To the reader: each result here is what a machine-learned model estimates the named functional would give, not a calculation or measurement. Some random noise has been added.

Surrogate r2SCAN | Hf at an interstitial site located at the Si(110)/ErSb boundary (remark: an idealized interface) | best-site segregation energy (interface minus semiconductor interior) | -2.7 eV
Evaluating the segregation energy (minimum dopant energy over interface sites minus its energy within the semiconductor) for an interface between PtGa2 (fluorite type) and Ge(111) containing P at a site normally held by Ge (remark: an idealized interface) with surrogate r2SCAN gives -1.3 eV.
Using surrogate r2SCAN, we find that the dopant segregation energy (positive if the dopant prefers the semiconductor interior to every interface site) for an extra Ru atom between lattice sites at the plane of contact between Al (fcc) and SiGe(110) (remark: an idealized interface) is about -3.5 eV.
Turning to an interstitial vanadium atom where VPt2 meets Si(110) (remark: an idealized interface), the surrogate r2SCAN segregation energy (best interface site versus semiconductor bulk, negative values favour pile-up) amounts to -1.8 eV.
Here the segregation energy (minimum dopant energy over interface sites minus its energy within the semiconductor) for B on a host lattice site located at the Si(110)/RhSi boundary (remark: an idealized interface) is given by surrogate r2SCAN as about -0.38 eV.
We report the surrogate r2SCAN segregation energy per atom (most stable interface position minus a position inside the semiconductor) for substitutional Sn at the boundary between Si(001) and a film of RhIn (remark: an idealized interface) as about -0.24 eV.
The surrogate r2SCAN value of the segregation energy (final minus initial energy as the dopant leaves the semiconductor interior for the best interface site) for substitutional Bi at the interface that Si(001) forms with amorphous HfTiO4 (remark: an idealized interface; a learned potential made the glass) is -0.47 eV.
The surrogate r2SCAN prediction for the segregation energy (best interface site versus semiconductor bulk, negative values favour pile-up) of TiIr on Si(001) with an extra Hf atom between lattice sites at the interface (remark: an idealized interface) is -3.1 eV.
The short answer is that the surrogate r2SCAN bulk-to-interface segregation energy for Cr on Si(111) with substitutional Sb at the interface (remark: an idealized interface) is -0.9 eV.
[surrogate r2SCAN] The solute segregation energy (energy with the dopant at its preferred interface site less that with it in the semiconductor) for substitutional Be placed at the V3Si-on-SiGe(110) interface (remark: an idealized interface) is -1.23 eV.
The surrogate r2SCAN functional places the segregation energy (negative when the best interface site is more stable than a site inside the semiconductor) for the amorphous SrO/SiGe(001) heterointerface hosting an extra Nb atom between lattice sites (remark: an idealized interface; a learned potential made the glass) at -2.3 eV.
We consider C at an interstitial site at the buried interface of Hf3Si2-covered Si(111) (remark: an idealized interface), for which the surrogate r2SCAN segregation energy per atom (most stable interface position minus a position inside the semiconductor) is about -2.5 eV.
Within surrogate r2SCAN, the interfacial dopant segregation energy for YPb2 on Si(001) with the Ag_i defect at the interface (remark: an idealized interface) comes to -2.13 eV.
